Calculated results with some random noise added

{"compound": "monoclinic HfO2", "space_group": "P21/c", "system": "Nb on Hf's site next to interstitial H", "method": "approximate HSE06", "binding energy E_b (> 0 is attractive) for Nb_Hf^{×} + H_i′ ⇌ (Nb_Hf–H_i)′ [eV]": 0.41}